A fitted model's guesses for known or invented materials

At the ML-r2SCAN meta-GGA level, the (0001) facet of gold chromium oxide (Au₃Cr₇O₁₂) (P-31m, no. 162) (from the bulk band edges) shows an ionization potential (IP) of 5.0 eV.
At the ML-r²SCAN+rVV10 level, Pbcn Mo2C(010) on Pm-3m LaSn3(100) (remark: this method failed a lab check) shows an ideal work of separation of 3.0 J/m².